Machine-learning estimates, not calculations

surrogate r2SCAN+rVV10 run on triclinic Te₃SeO₈(001) deposited on yellow TlI(010) finished: work of interfacial separation = 0.23 J m-2
surrogate r2SCAN+rVV10 run on CsCl-type TiTc(110) deposited on monoclinic LaTaO₄(100) (remark: this method failed a lab check: work of separation) finished: work of interfacial separation = 1.54 J m-2
surrogate r2SCAN+rVV10 run on Pu2C3-type Y₂C₃(100) deposited on cubic BaZrO₃(100) (remark: this method failed a lab check: work of separation) finished: work of interfacial separation = 1.74 J m-2
surrogate r2SCAN+rVV10 run on hexagonal SrPd₅(0001) deposited on α-GaF₃(011̄2) (remark: this method failed a lab check: work of separation) finished: work of interfacial separation = 0.87 J m-2
surrogate r2SCAN+rVV10 run on Pnma SrSnO3(001) on Pm-3m KMgH3(110) finished: work of interfacial separation = 2.31 J m-2
surrogate r2SCAN+rVV10 run on Ca(001) on TaB(111) (CrB structure) (remark: this method has passed no lab check, and failed one on pairs that react) finished: work of separation (WoS) = 2.18 J m-2
surrogate r2SCAN+rVV10 run on cubic ZrN(100) deposited on cubic BaNbO₃(100) finished: work of interfacial separation = 1.68 J m-2
surrogate r2SCAN+rVV10 run on Cmc21 Ge2ON2(010) on P2/c InTaO4(010) finished: work of interfacial separation = 2.07 J m-2
surrogate r2SCAN+rVV10 run on TiSi₂(010) (Fddd) deposited on hexagonal WC(101̄1) finished: work of interfacial separation = 3.7 J m-2
surrogate r2SCAN+rVV10 run on C2/c Cu6Sn5(100) on F-43m TiNiSn(110) (remark: this method failed a lab check: work of separation) finished: work of interfacial separation = 2.54 J m-2
surrogate r2SCAN+rVV10 run on trigonal PtSe₂(0001) deposited on monoclinic Nb₂Se(001) finished: work of interfacial separation = 0.81 J m-2
surrogate r2SCAN+rVV10 run on hexagonal GaS(0001) deposited on rhombohedral In₆WO₁₂(0001) finished: work of interfacial separation = 0.34 J m-2
surrogate r2SCAN+rVV10 run on P63/mmc Ru(0001) on Im-3m Mo(110) finished: work of interfacial separation = 5.48 J m-2
surrogate r2SCAN+rVV10 run on R-3m NaHF2(01-12) on I-42d CuAlTe2(110) finished: work of interfacial separation = 0.4 J m-2
surrogate r2SCAN+rVV10 run on Fm-3m ThN(100) on Fd-3m C(110) (remark: this method failed a lab check: work of separation) finished: work of interfacial separation = 3.96 J m-2
surrogate r2SCAN+rVV10 run on CuZn(110)/Re-ended ReB₂(0001) interface (remark: this method has passed no lab check, and failed one on pairs that react) finished: work of separation (WoS) = 3.95 J m-2